- K2Ra2CaAs3 [P21]: ML-r2SCAN+rVV10 shifted to the HSE06 gap direct-transition absorption onset at α = 1 × 10⁴ cm⁻¹ 1.2 eV